Machine-learning estimates for real and hypothetical materials (not simulated directly):

amorphous B70Ge13H13N4 at 2.438 g/cm³ by ML-r2SCAN+rVV10 (remark: a learned potential made the glass) → Young's modulus E 262 GPa
Ba3Al2Zn3Ag6Sb (Cmc21) by ML-r2SCAN meta-GGA → formation enthalpy -0.31 eV/atom
In0.0625Al0.9375As0.6875P0.3125–AlP heterointerface on In0.05Ga0.95As(001) by ML-HSE06 with spin–orbit coupling (remark: this method failed a lab check) → valence-band edge of In0.0625Al0.9375As0.6875P0.3125 above that of AlP 0.27 eV
hexagonal zirconium (Zr) (P6/mmm, #191), Sn in dilute solid solution by ML-r2SCAN meta-GGA → solution energy referenced to the solute's elemental chemical potential -1.23 eV
a-Si0.67B0.26H0.07 (density 2.191 g/cm³) by ML-r2SCAN+rVV10 (remark: a learned potential made the glass) → Young's modulus E 115 GPa
tetragonal Rb2ZnS2 (rubidium zinc sulfide) (I4/mmm, #139) by ML-r2SCAN+rVV10 → formation enthalpy -1.18 eV/atom
tetragonal Cs3Ca2I2Cl5 (I4/mmm, #139) by ML-r2SCAN+rVV10 → electron band mass 0.47 m_0
monolayer PtS2 on Nb2CS2 by ML-r2SCAN+rVV10 with HSE06 band edges (remark: this method failed a lab check) → n-type Schottky barrier height 1.42 eV
monoclinic VWSi2 (vanadium tungsten silicide) (P2_1/m, #11), Si–W antisite pair, charge: 0 by ML-r2SCAN meta-GGA → energy cost of swapping two nearby atoms 2.99 eV
a-Hf0.47La0.35Al0.18O1.735 by ML-r2SCAN+rVV10 (remark: a learned potential made the glass) → formation energy per atom (E_form) -3.68 eV/atom
tetragonal Nb4FeGe3 (niobium iron germanide) (I4/mcm, #140) by ML-r2SCAN meta-GGA → bare plasma frequency ω_pl 2.24 eV
P-3m1 CaMg2Bi2(0001) on P63mc MoN(10-10) by ML-r2SCAN+rVV10 (remark: this method failed a lab check) → work of separation per unit area 1.65 J m-2
monoclinic Pr3CBr5 (Cc, #9) by ML-r2SCAN meta-GGA → formation enthalpy -1.83 eV/atom
triclinic ordered Zr0.9375Ti0.0625O2 (P1, #1) by ML-r2SCAN meta-GGA → Tr(κ_L)/3 of the isotopically pure material at 300 K (BTE, r2SCAN functional) 5.2 W m⁻¹ K⁻¹
orthorhombic Sr3O2(SO4) (Cmc2_1, #36), (110) facet by ML-r2SCAN meta-GGA → valence band maximum below the vacuum level 4.19 eV
HfSi2 in contact with GaN(10-10) by ML-r2SCAN with HSE06 band edges (remark: this method failed a lab check) → n-type Schottky barrier height 0.61 eV